Neural-network predictions.

Calculations on Y6AgIn3Te14 (P3) with ML-DFT (r2SCAN) yield a bulk modulus B_0 of 33 GPa.
With ML-DFT (r2SCAN), we obtain for MnGa7Al24N32 (Cm) a bulk modulus B_0 of 205 GPa.
Calculations on tetragonal HfZr3Sb2As2 (P4mm) with ML-DFT (r2SCAN) yield a bulk modulus B_0 of 113 GPa.
Calculations on monoclinic PdIr2Te6 (C2/m) with ML-DFT (r2SCAN) yield a bulk modulus B_0 of 78 GPa.